lithium in aluminum at 550 K; ML-r2SCAN; free energy of solute segregation to grain boundaries: -0.2 eV
Hf in W at 800 K; ML-r2SCAN; free energy of solute segregation to grain boundaries: -0.6 eV
strontium in ruthenium at 650 K; ML-r2SCAN; free energy of solute segregation to grain boundaries: -1.7 eV
oxygen in copper at 700 K; ML-r2SCAN; free energy of solute segregation to grain boundaries: -0.8 eV
calcium in copper at 800 K; ML-r2SCAN; free energy of solute segregation to grain boundaries: -1.3 eV
copper in rhodium at 550 K; ML-r2SCAN; free energy of solute segregation to grain boundaries: -0.2 eV
Mo in Co at 600 K; ML-r2SCAN; free energy of solute segregation to grain boundaries: -0.3 eV
La in Ru at 550 K; ML-r2SCAN; free energy of solute segregation to grain boundaries: -1.6 eV
Na in Mo at 400 K; ML-r2SCAN; free energy of solute segregation to grain boundaries: -1.2 eV
P solute in hcp Co at 900 K; ML-r2SCAN; free energy of solute segregation to grain boundaries: -0.8 eV
zirconium in ruthenium at 800 K; ML-r2SCAN; free energy of solute segregation to grain boundaries: -0.6 eV
bismuth in tantalum at 500 K; ML-r2SCAN; free energy of solute segregation to grain boundaries: -0.8 eV